Within ML-r2SCAN+rVV10, cubic ZnTe(110)/orthorhombic SnWO$_{4}$(010) (remark: this method failed a lab check) is found to have a work per unit area to separate the interface into two free surfaces of 0.23 J/m2. cubic ZrN(100)/tetragonal SrMoO$_{4}$(001) was studied in ML-r2SCAN+rVV10 (remark: this method failed a lab check), where its work per unit area to separate the interface into two free surfaces equals 1.34 J/m2. Within ML-r2SCAN+rVV10, cubic CoSi(100)/monoclinic Y$_{2}$MoO$_{6}$(010) (remark: this method failed a lab check) is found to have a work per unit area to separate the interface into two free surfaces of 1.38 J/m2. chalcopyrite AgInTe$_{2}$(001)/rhombohedral RbLaSe$_{2}$(10$\bar{1}$4) was studied in ML-r2SCAN+rVV10 (remark: this method failed a lab check), where its work per unit area to separate the interface into two free surfaces equals 0.35 J/m2. hexagonal LaZn$_{5}$(0001)/trigonal AgScSe$_{2}$(10$\bar{1}$0) was studied in ML-r2SCAN+rVV10 (remark: this method failed a lab check), where its work per unit area to separate the interface into two free surfaces equals 1.52 J/m2. Within ML-r2SCAN+rVV10, Pm-3m NiAl(110) on P42/mnm SnO2(100), fit 2 (remark: this method failed a lab check) is found to have a work per unit area to separate the interface into two free surfaces of 2.12 J/m2. orthorhombic Ti$_{6}$Ge$_{5}$(110)/defect chalcopyrite ZnIn$_{2}$Se$_{4}$(100) was studied in ML-r2SCAN+rVV10 (remark: this method failed a lab check), where its work per unit area to separate the interface into two free surfaces equals 1.58 J/m2. orthorhombic Nb$_{5}$B$_{6}$(010)/tetragonal InGaSb$_{2}$(100) [zincblende (110)] was studied in ML-r2SCAN+rVV10 (remark: this method failed a lab check), where its work per unit area to separate the interface into two free surfaces equals 2.69 J/m2.